Crystal  Symmetry  System  Functional  Remark  Result
orthorhombic Cu5Pd6W  Cmmm, no. 65  single W ↔ Cu site swap, charge: 0  ML-DFT (r2SCAN)  -  antisite pair formation energy (nearby sites) 1.1 eV
bilayer of Ni3Te2O6I2  -  -  ML-r2SCAN+rVV10  this method failed a lab check  separation energy per unit area 0.28 J/m2
Be2GeSiP4  I-4  -  ML-HSE06 with spin-orbit coupling where it matters, averaged at 300 K, over all directions  -  average hole effective mass (HSE06) 0.4 mₑ
β-Al0.25In0.25Ga1.5O3–β-In0.5Ga1.5O3 heterointerface, (−201) orientation, at the in-plane lattice constant of β-Al1.5In0.5O3  -  -  an ML model of a dielectric-dependent hybrid + SOC  this method failed a lab check  Ev(β-Al0.25In0.25Ga1.5O3) - Ev(β-In0.5Ga1.5O3) -0.2 eV
tetragonal La2BaS4  I-42d, no. 122  neutral missing S atom (VS), μ_S at the S-rich limit  ML-r2SCAN+rVV10  -  defect formation enthalpy ΔHf 4.8 eV
tetragonal Ga2Ba3O5F2  I4/mmm, no. 139  -  ML-DFT (r2SCAN)  -  effective mass of electrons 0.4 mₑ
rhombohedral Al2MgSe4  R-3m, no. 166  Sc incorporated on the Mg sublattice (ScMg), optimal growth conditions for forming the defect  ML-r2SCAN+rVV10 with HSE06 band edges  further charges may be stable  defect formation energy at mid-gap -0.5 eV
rhombohedral SrAl2O7B2  R32, no. 155  (0001) facet, from the bulk band edges  ML-DFT (r2SCAN)  -  ionisation energy 4.6 eV
AgMo2S6I6Cl2  P63/m  -  ML-r2SCAN+rVV10  -  effective mass of holes 4 mₑ
orthorhombic Be4TeSe3  Pmn21, no. 31  Br incorporated on the Se sublattice (BrSe)  an ML model of the study of a defect (r2SCAN+rVV10, against HSE06's band edges)  further charges may be stable  E_form (mid-gap Fermi level, growth conditions favoring the defect) 1.1 eV
cubic perovskite CrCaO3  -  -  ML-r2SCAN, quasi-harmonic to first order  -  direction-averaged linear expansion coefficient αL(300 K) computed with the r2SCAN functional 11 ×10⁻⁶ K⁻¹
germanium-antimony-selenium glass (16 at.% Ge, 7 at.% Sb and 77 at.% Se)  -  -  an ML model of a learned potential  -  density ρ 4.2 g/cm³
Ca6Mn5TiO18  P21/c  -  ML-r2SCAN+U  without LO-TO splitting  top zone-centre optical mode 794 cm⁻¹
monoclinic Cu2GeSiTe2Se2  C2, no. 5  (001) facet, from the bulk band edges  ML-r2SCAN+rVV10  -  ionisation energy 4.8 eV
cubic InZnIr2  Fm-3m, no. 225  (111) facet  an ML model of the study of adsorption in HSE06+D4 (starting from r2SCAN's structures)  -  adsorption energy ΔE_H calculated with HSE06+D4 -1.0 eV
triclinic PtO5Se  P-1, no. 2  (001) facet, from the bulk band edges  ML-hybrid DFT (HSE06)  -  ionisation energy 8.9 eV
CaAu5 on a BeTe(110) substrate  -  -  ML-r2SCAN with HSE06 band edges  this method failed a lab check  Schottky barrier to the conduction band 1.7 eV
ZrCo2 on a GaN(0001) substrate  -  -  ML-DFT (r2SCAN)  -  interfacial energy γ 0.3 J/m2
tetragonal Al8Ag4Y  I4/mmm, no. 139  -  ML-DFT (r2SCAN)  -  elastic shear modulus 50 GPa
hexagonal Ir3UB2  P6/mmm, no. 191  (10-10) facet  ML-DFT (r2SCAN)  -  vacuum work function 4.4 eV
film of MoO2(10-1) [P21/c] on ZnF2(100) [P42/mnm]  -  -  ML-r2SCAN+rVV10 with HSE06 band edges  this method failed a lab check  Schottky barrier to the conduction band 1.5 eV
CaLaNiSi  R3m  -  ML-r2SCAN+rVV10  -  formation enthalpy -0.5 eV per atom
amorphous Si65Ti31Zr4 oxide  -  -  ML-r2SCAN+rVV10  a learned potential made the glass  density ρ 2.7 g/cm³
rhombohedral TaKO3  R-3c, no. 167  -  ML-DFT (r2SCAN)  -  high-frequency dielectric constant ε∞ (r2SCAN) 4.9